Estimates, from a fitted model

# ML-estimated average atomic volume [Å³]
cesium lutetium oxide CsLu9O14: 14.52
terbium potassium niobium oxide TbKNb2O8: 14.28
C6ClH4NSe2: 13.90
Na4H3C2N3: 13.21
As6C3Er2I33: 40.6
calcium lead oxide CaPbO3: 13.69
intermetallic Ti3Pt0.6Au0.4: 16.21
TlCl0.4Br0.6O4: 16.82
Ba2Bi2Ir3Pt2Si4: 20.7
Au4Ru: 16.21
AsF3La2: 18.43
Ca6Ta3Cl2O12: 14.93
C2Cl10N2OS3W: 23.7
Sb0.12Bi0.88SI: 30.2
YK5Se2O8: 18.25
C4Cl7Ga2O4V: 22.1